Compound	Space group	Theory	Electrical resistivity at 300 K [μΩ·cm]
orthorhombic Mo3VB4	Amm2	ML-r²SCAN	16.1
Mg15Ga2SnRu2	P4/mmm	ML-r²SCAN	20.1
trigonal Ni4CoV3	P-3m1	ML-GGA-PBEsol	72
cubic ordered Zr0.25Hf0.75C	Pm-3m	ML-PBEsol with spin–orbit coupling	15.3
tetragonal Os21Re2V17	I-4	ML-r²SCAN	69
cubic Rh16Zr6Si7	Fm-3m	ML-r²SCAN	77
Y6Sc3Ni3Te4Ir2	P-62m	ML-GGA-PBEsol	104
orthorhombic Zn5Zr3	Cmcm	ML-r²SCAN	74
rhombohedral Ca3As6Ru2Rh4	R-3	ML-r²SCAN	73
Co6Sb16RhAu	P-6	ML-r²SCAN	50
monoclinic Al12AuMg16	Cm	ML-GGA-PBEsol	23.8
tetragonal Nb5U3Si5B	P4/nmm	ML-r²SCAN	85
orthorhombic Ti3NSe	Cmcm	ML-r²SCAN	63
Sc3Mg2Ag4	P-3m1	ML-r²SCAN	43.0
monoclinic Zr4CS5	C2/m	ML-GGA-PBEsol	72
cubic Zn11Pt2	I-43m	ML-r²SCAN	14.1